Estimates, from a fitted model

Columns: ML-estimated lattice constant a [nm]; ML-estimated Young's modulus [GPa]
Ag0.01Na0.99InS2 (I4/mcm) 0.4083, 70
Dy2.8V0.2Mg0.5SiS7 (P6_3) 1.074, 87
BaLiPb (P6_3/mmc) 0.5042, 38.0
K4Nb11Mn0.2Al1.8O20F (I4/mmm) 0.715, 198
Cu2GeAu (F-43m) 0.5979, 89
Mn0.48Rh0.52Si (P2_13) 0.5309, 262
CdCu2Ge2 (I4/mmm) 0.4035, 96
Ho0.45Y0.55PtSi (P-62m) 0.656, 169
HgGaAlSe4 (P4/nbm) 0.5693, 54
NaClF4 (I4/mcm) 0.5905, 23.1
TaTeNi2 (Fm-3m) 0.5925, 98
Au0.38Cr0.62B2 (P6/mmm) 0.3229, 336
La3SbAl (Pm-3m) 0.5318, 74
Sr3ZnNiO6 (R-3c) 0.985, 154
Hf2NiP2 (P6_3/mmc) 0.3611, 240
AuBa3Sn11 (P4/mmm) 0.5855, 54
Lu0.43Tb0.57VO4 (I4_1/amd) 0.716, 138
Li2MgV4O12 (P4/nbm) 0.848, 82
CrPRu (P-62m) 0.5948, 269
RbCuFeF6 (Fd-3m) 1.035, 56
Mn0.84Zn0.16TiO3 (R-3) 0.5344, 187
Tl2TiCu2Te4 (P42/mcm) 0.691, 36.8
YbIn2Ge2 (I4/mmm) 0.4441, 67
Sr2CaSi4B2O14 (I-42m) 0.898, 140
AlAs0.05N0.95 (P6_3mc) 0.3492, 297
Eu3Pt7N2 (R-3m) 0.5167, 147
BMoNd3O9 (P6_3) 0.919, 123
NdNiBi (P-62m) 0.676, 104
Mn0.495Tb0.495Ag1.02Ge0.99 (P4/nmm) 0.5491, 111
Sr3As2Se8 (R-3c) 0.990, 42.1
CeSiO3F (P-62c) 0.769, 151
CeAlPt5 (R-3) 0.4717, 191